Sn4Cu4Co7 [Pmmn] by ML-r2SCAN meta-GGA → imaginary dielectric function ε_2 (interband only) at 3 eV 10.9
HgMnTaP2 [I-4m2] by ML-r2SCAN meta-GGA → imaginary dielectric function ε_2 (interband only) at 3 eV 14.2
SnCrIr2 [Fm-3m] by ML-r2SCAN meta-GGA → imaginary dielectric function ε_2 (interband only) at 3 eV 20.7
Al2InSc3 [P4/mmm] by ML-r2SCAN meta-GGA → imaginary dielectric function ε_2 (interband only) at 3 eV 13.6
Y2PMg [R-3m] by ML-r2SCAN meta-GGA → imaginary dielectric function ε_2 (interband only) at 3 eV 9.6
Mg2Cu10SnAu21 [C222] by ML-r2SCAN meta-GGA → imaginary dielectric function ε_2 (interband only) at 3 eV 8.3
ZnLa4Ni5 [P4/mmm] by ML-r2SCAN meta-GGA → imaginary dielectric function ε_2 (interband only) at 3 eV 13.7
BaMg6Nb3Au3 [I-4m2] by ML-r2SCAN meta-GGA → imaginary dielectric function ε_2 (interband only) at 3 eV 11.5